Machine-learning estimates, not calculations

## Ni (111) deposited on Na (110)
ML-predicted r2SCAN+rVV10 results
ideal work of separation: 1.5 J m-2

## CoAl (110) deposited on Ti5Se4 (100)
ML-predicted r2SCAN+rVV10 results
ideal work of separation: 1.4 J m-2

## P63/mmc NiAs(10-10) on R-3m RbLuSe2(10-14)
ML-predicted r2SCAN+rVV10 results
remark: this method failed a lab check: work of separation
ideal work of separation: 0.5 J m-2

## Hf5Te4 (110) deposited on TiS2 (0001)
ML-predicted r2SCAN+rVV10 results
remark: this method failed a lab check: work of separation
ideal work of separation: 1.1 J m-2

## Ta2B (001) deposited on TiAl (001)
ML-predicted r2SCAN+rVV10 results
ideal work of separation: 5.7 J m-2

## Ta3Al2C (100) deposited on LiTl (110)
ML-predicted r2SCAN+rVV10 results
ideal work of separation: 2.2 J m-2

## NiGe (101) deposited on ScSi (111)
ML-predicted r2SCAN+rVV10 results
ideal work of separation: 2.9 J m-2

## interface between Ni (001) and Ti-ended CaTiO3 (010) (orthorhombic perovskite type)
ML-predicted r2SCAN+rVV10 results
remark: this method failed a lab check: a work of adhesion's change between two substrates
ideal work of separation: 1.8 J m-2

## NbP (103) deposited on Nb2Se (100)
ML-predicted r2SCAN+rVV10 results
ideal work of separation: 2 J m-2

## NaH (100) deposited on ferroelectric orthorhombic ZrO2 (100)
ML-predicted r2SCAN+rVV10 results
ideal work of separation: 0.7 J m-2

## Ti2N (110) deposited on tetragonal YSi2 (101)
ML-predicted r2SCAN+rVV10 results
ideal work of separation: 3.8 J m-2

## Cu6Sn5 (001) deposited on SiC (110) [F-43m]
ML-predicted r2SCAN+rVV10 results
remark: this method failed a lab check: work of separation
ideal work of separation: 2.1 J m-2

## TaIr3 (110) deposited on TbMg (100)
ML-predicted r2SCAN+rVV10 results
ideal work of separation: 4.5 J m-2

## Pbcn W2C(101) on P63/mmc Er(0001)
ML-predicted r2SCAN+rVV10 results
ideal work of separation: 4.3 J m-2

## P-3m1 MgCl2(0001) on P-62m CaAgAs(0001)
ML-predicted r2SCAN+rVV10 results
ideal work of separation: 0.3 J m-2

## PbSe (110) deposited on TlCl (110)
ML-predicted r2SCAN+rVV10 results
ideal work of separation: 0.4 J m-2

## Al(111) on SiO2(0001) (quartz structure)
ML-predicted r2SCAN+rVV10 results
remark: this method failed a lab check: a work of adhesion's change between two substrates
ideal work of separation: 0.2 J m-2

## Ti2Se (100) deposited on ZrNi3 (10-11)
ML-predicted r2SCAN+rVV10 results
ideal work of separation: 4.3 J m-2